Formula; Functional; Result
cubic HfO2(110) covered by LiC(112), lattice match 2; ML-r2SCAN+rVV10 with HSE06 band edges; valence-band offset (LiC minus HfO2) -0.03 eV
CsBr(110) covered by SrN2O6(100); ML-r2SCAN+rVV10 with HSE06 band edges; valence-band offset (SrN2O6 minus CsBr) -2.69 eV